beryllium fluoride (10$\bar{1}$0) deposited on cubic cadmium selenide (110) was studied in ML-r²SCAN+rVV10 with HSE06 band edges, where its valence offset (film less substrate) equals -5.4 eV.

Hf$_{2}$ZrSe in #63 was studied in ML-r²SCAN+rVV10 (remark: without LO-TO splitting), where its top optical phonon equals 231 cm-1.

Within ML-r2SCAN, LaRu$_{7}$Pd$_{56}$ in #225 is found to have an energy of formation of 0.0 eV/atom.

Within ML-r2SCAN, BaCa$_{2}$As$_{2}$O$_{8}$ in #166 is found to have a hole mass of 4 m_e.

Within ML-HSE06, amorphous La$_{2}$O$_{3}$-doped SiO$_{2}$ (1.5 mol% La$_{2}$O$_{3}$) (remark: a learned potential made the glass) is found to have a predicted gap with tail states of 6.3 eV.

Te on the Sb site in Ca$_{5}$Ga$_{2}$Sb$_{6}$ in #55 was studied in ML-r²SCAN+rVV10 with HSE06 band edges (remark: further charges may be stable), where its transition level above valence band (+1/0) equals 0.4 eV.

C8H4BrNO3 in P21/c was studied in ML-r²SCAN+rVV10, where its predicted band gap equals 2.2 eV.

Within ML-r2SCAN, Co$_{7}$P$_{25}$ in #148 is found to have a shear modulus of 116 GPa.